Estimates, from a fitted model

# ML-estimated lattice thermal conductivity [W/(m K)]; ML-estimated formation enthalpy [eV/at.]; ML-estimated α_L [10⁻⁶/K]; ML-estimated bulk modulus B [GPa]
Ag0.85InZn0.15Se2: 0.50 -0.49 7.7 46.1
Ba2Zn2Sb3: 1.04 -0.77 16.4 40.5
CsNa2As: 0.60 -0.50 34.3 19.7
Sr3Sn2N4: 4.07 -0.67 11.2 82
Tl0.01Bi1.96Te2As0.04S: 0.83 -0.21 15.9 39.1
Sc2HgS4: 2.09 -1.62 8.4 83
CeFe4Bi12: 1.00 -0.04 17.4 63
ZrCo0.93Ir0.07Sb: 11.0 -0.80 8.3 138
Au0.995P2Rh0.005: 2.38 -0.13 10.7 94
Yb0.5Ca0.5Pd2Al3: 3.46 -0.77 12.8 113
CaLa4Mg2Bi4: 1.88 -0.85 14.5 49.5
Ir0.6Zr0.4B2: 17.2 -0.61 6.0 262
Ca3GaAs3: 1.72 -1.10 14.6 51
Be0.8Sr0.2O: 7.9 -3.08 9.6 133
Y2SbNi: 3.68 -0.88 12.7 76
Ba3PbBi6S13: 0.65 -0.88 17.1 37.3
La3Os [P42/mnm]: 1.42 -0.22 10.2 43.0
LiDyAs2: 2.90 -1.11 16.4 68
YbSb2O2: 3.30 -1.95 14.0 70
Na3Fe2O4: 4.84 -1.73 17.9 73
MgNi2Si [Fm-3m, cubic]: 6.5 -0.47 14.8 145
La0.89Fe3.68Ru0.32Sb12.02: 1.42 -0.23 13.0 91
MnCuBi: 2.63 0.02 15.4 55
MnGe0.92Si0.08Ga: 3.80 -0.20 18.9 82
NaPrSe2: 2.24 -1.90 17.7 38.1
NbSiFe2: 19.1 -0.41 8.8 215
Sm0.92Y0.08Co1.8As2: 4.84 -0.80 14.8 93
NbAlOs2: 10.9 -0.53 6.3 288
Re3P7 [Im-3m, cubic]: 16.8 -0.46 6.4 212
SrNi0.4Co1.6Al9: 5.0 -0.35 13.5 83
Cd3As1.5P0.5: 0.83 -0.16 13.9 58
Ce2ZrNi4As4: 3.77 -0.99 13.6 111